Surrogate-model predictions

When Nb<sub>5</sub>Se<sub>4</sub> (110)/V<sub>2</sub>GaC (0001) is calculated with ML-r²SCAN+rVV10, the ideal work of separation is 2.77 J/m². When NbB<sub>2</sub> (10-11)/FeRh (110) is calculated with ML-r²SCAN+rVV10, the ideal work of separation is 4.09 J/m². When P6/mmm YCu5(0001) on P41212 SiO2(101) is calculated with ML-r²SCAN+rVV10 (remark: this method failed a lab check: work of separation), the ideal work of separation is 1.5 J/m². We ran ML-r²SCAN+rVV10 on Fd-3m Fe3O4(100) on Ibam SiSe2(110) (remark: this method failed a lab check: work of separation) and found that its ideal work of separation is 0.36 J/m². When YbHg (110)/NbSe<sub>2</sub> (0001) is calculated with ML-r²SCAN+rVV10, the ideal work of separation is 1.96 J/m². We ran ML-r²SCAN+rVV10 on AuZn (100)/K<sub>3</sub>As (0001) (remark: this method failed a lab check: work of separation) and found that its ideal work of separation is 1.07 J/m². We ran ML-r²SCAN+rVV10 on Pmmn CuTe(001) on I41/amd Sn(110) and found that its ideal work of separation is 0.57 J/m². When SrMg<sub>2</sub>As<sub>2</sub> (0001)/Na<sub>2</sub>S (111) is calculated with ML-r²SCAN+rVV10, the ideal work of separation is 0.98 J/m². We ran ML-r²SCAN+rVV10 on Cu (100)/ZrSe<sub>2</sub> (0001) (remark: this method failed a lab check: work of separation) and found that its ideal work of separation is 1.09 J/m². We ran ML-r²SCAN+rVV10 on Im-3m W(110) on Pnnm In4Te3(010) (remark: this method failed a lab check: work of separation) and found that its ideal work of separation is 1.24 J/m². When an AgMg (110) coating on LaOCl (001) is calculated with ML-r²SCAN+rVV10 (remark: this method failed a lab check: a work of adhesion's change between two substrates), the ideal work of separation is 0.34 J/m². When MnAl (201)/LiCl (100) is calculated with ML-r²SCAN+rVV10 (remark: this method failed a lab check: work of separation), the ideal work of separation is 0.36 J/m². We ran ML-r²SCAN+rVV10 on Fm-3m Pt(111) on P-3m1 Ag2F(10-10) and found that its ideal work of separation is 2 J/m². When a CoAl (110) coating on YSi (010) is calculated with ML-r²SCAN+rVV10 (remark: this method has passed no lab check, and failed one on pairs that react), the ideal work of separation is 2.46 J/m². We ran ML-r²SCAN+rVV10 on Fddd RuGa2(001) on P-3m1 Ge2Sb2Te5(0001) and found that its ideal work of separation is 1.14 J/m². We ran ML-r²SCAN+rVV10 on PtSb (10-10)/Zr<sub>5</sub>Al<sub>3</sub>C (10-10) and found that its ideal work of separation is 2.98 J/m².